Estimated by a model fitted to DFT

ML-estimated HSE gives a Cl_i-Fe_i pair in alpha-quartz germanium oxide (P3121) (remark: shallow levels aren't counted) a transition level above valence band (0/-1) of 4.71 eV.

surrogate HSE gives Ca on Zr's site next to Hf on Zr's site in monoclinic ZrO2 (P21/c) (remark: shallow levels aren't counted) a transition level above valence band (0/-2) of 1.26 eV.

ML-estimated HSE gives Ga on Hf's site next to K on Hf's site in HfZrO4 (Pc) (an ordered alloy) a binding energy (positive if they attract) (Ga_Hf(-1) + K_Hf(0) → Ga_Hf–K_Hf(-1)) of 1.29 eV.

ML-HSE predicts that an I_O-I_O pair in B4 zinc monoxide has a binding energy (positive if they attract) (I_O(+1) + I_O(+1) → I_O–I_O(+2)) of -0.36 eV.

ML-predicted HSE gives a Nb_Hf-Zr_Hf pair in monoclinic hafnium dioxide a binding energy (positive if they attract) (Nb_Hf(-1) + Zr_Hf(0) → Nb_Hf–Zr_Hf(-1)) of 0.02 eV.

estimated HSE gives Fe on Al's site next to Li on Al's site in alpha-Al2O3 (R-3c) (remark: shallow levels aren't counted) a transition level below conduction band (-2/-3) of 2.76 eV.

ML-predicted HSE gives Y migration by the vacancy mechanism in MgO (Fm-3m) (rock-salt, on Mg's site, paired with a vacancy of Mg, charge -1) a migration barrier of 2.78 eV.

surrogate HSE gives a Na_Ga-Sr_Ga pair in β-gallia a binding energy (positive if they attract) (Fermi level at the host's own trapped hole's level) of 0.46 eV.

ML-estimated r²SCAN predicts that vanadium migration by the interstitial mechanism in InP (F-43m) (zinc-blende, charge +4) has a migration barrier of 2.01 eV.

surrogate HSE gives interstitial F next to interstitial O in C (Fd-3m) a binding energy (positive if they attract) (between neutral defects) of 1.63 eV.

surrogate HSE predicts that a Cu_i-Mn_i pair in elemental silicon-I (remark: shallow levels aren't counted) has a transition level above valence band (+1/0) of 0.7 eV.

ML-HSE gives a F_O-Li_i pair in bixbyite indium sesquioxide (Ia-3) a binding energy (positive if they attract) (between neutral defects) of -0.35 eV.

ML-predicted HSE gives a Fe_Si-Sn_Si pair in α-quartz silicon(IV) oxide (P3221) (remark: shallow levels aren't counted) a transition level above valence band (0/-1) of 2.37 eV.

ML-estimated HSE predicts that a Cl_S-Ni_i pair in molybdenite (molybdenum(IV) sulfide) (P63/mmc) (remark: shallow levels aren't counted) has a transition level above valence band (+1/0) of 0.85 eV.

ML-HSE predicts that an In_Ga-Sr_Ga pair in α-gallium mononitride (remark: shallow levels aren't counted) has a transition level above valence band (0/-1) of 0.69 eV.

estimated HSE predicts that vacancy-mediated tantalum diffusion on the silicon sublattice in 3C-carborundum (q = +3) has a migration barrier of 5.97 eV.

ML-predicted HSE gives an In_Ga-Y_Ga pair in zincblende gallium monoarsenide a binding energy (positive if they attract) (between neutral defects) of -0.03 eV.

ML-r²SCAN gives Ru migration by the interstitial mechanism in LiTaO3 (R3c) (rhombohedral, charge +4) a migration barrier of 2.37 eV.

estimated HSE predicts that a Ca_Ga-N_i pair in zincblende gallium monophosphide has a binding energy (positive if they attract) (between neutral defects) of 1.28 eV.

ML-r²SCAN gives vacancy-mediated tellurium diffusion on the fluorine sublattice in orthorhombic yttrium(III) fluoride (q = -2) a migration barrier of 2.55 eV.

estimated HSE gives Al on Sc's site next to B on Sc's site in cubic Sc2O3 (Ia-3) a binding energy (positive if they attract) (Al_Sc(0) + B_Sc(-2) → Al_Sc–B_Sc(-2)) of 0.46 eV.

estimated HSE gives a B_Al-In_Al pair in wurtzite aluminium nitride (P63mc) (remark: shallow levels aren't counted) a transition level above valence band (+1/0) of 0.64 eV.

ML-HSE gives an Al_B-Na_B pair in cubic boron monoarsenide (F-43m) (remark: shallow levels aren't counted) a transition level above valence band (0/-1) of 0.79 eV.

surrogate HSE predicts that Al on Zn's site next to Se on S's site in zinc-blende ZnS (F-43m) has a binding energy (positive if they attract) (Al_Zn(+1) + Se_S(0) → Al_Zn–Se_S(+1)) of 0.07 eV.

surrogate HSE predicts that a F_O-Ga_Si pair in hafnium(IV) silicate (I41/amd) (remark: shallow levels aren't counted) has a transition level above valence band (0/-2) of 5.86 eV.

estimated HSE predicts that a Cl_i-Fe_i pair in cubic cadmium(II) telluride has a binding energy (positive if they attract) (Cl_i(-1) + Fe_i(+1) → Cl_i–Fe_i(0)) of 0.59 eV.

ML-HSE gives a Fe_Ga-Ti_Ga pair in indium gallium zinc oxide (P2/m) (chemically ordered alloy) a binding energy (positive if they attract) (Fermi level at the valence band's top) of -0.19 eV.

ML-predicted r²SCAN predicts that vacancy-mediated platinum diffusion on the gold sublattice in fcc gold has a migration barrier of 1.09 eV.

surrogate HSE predicts that diffusion of interstitial antimony in zircon-type ZrSiO4 (q = +5) has a migration barrier of 1.82 eV.

ML-HSE gives a B_Ge-Li_Ge pair in zincblende Si0.5Ge0.5 (F-43m) (chemically ordered alloy) a binding energy (positive if they attract) (B_Ge(-1) + Li_Ge(0) → B_Ge–Li_Ge(-1)) of 0.28 eV.

ML-predicted r²SCAN predicts that diffusion of interstitial ruthenium in ordered zincblende In0.5Ga0.5As (q = +3) has a migration barrier of 1.07 eV.

surrogate HSE predicts that a Nb_Si-V_N pair in beta-trisilicon tetranitride (remark: shallow levels aren't counted) has a transition level above valence band (+1/0) of 1.59 eV.